Output of a DFT surrogate (not simulated directly)

ML-DFT-r2SCAN run on In3 O3 Sc1 [P3] finished: lowest plasma frequency ω_p = 1.0 eV
ML-r2SCAN+rVV10 run on As16 Ge1 In3 Nb4 Sn8 [I-42m] finished: lowest plasma frequency ω_p = 1.2 eV
ML-DFT-r2SCAN run on As2 Ba1 Hf5 [Immm] finished: lowest plasma frequency ω_p = 1.8 eV
ML-DFT-r2SCAN run on Pd3MnCo4 [P4/mmm] finished: lowest plasma frequency ω_p = 5.2 eV